# Surrogate-model predictions for possibly hypothetical materials (not simulated directly)

ML-r²SCAN predicts that Ca3MoO5 (space group P21, No. 4) has a r2SCAN-calculated ε_inf of 4.68.

ML-r²SCAN gives non-crystalline (Al2O3)0.25(SiO2)0.375(MgO)0.375 (remark: a learned potential made the glass) a static dielectric constant of 7.35.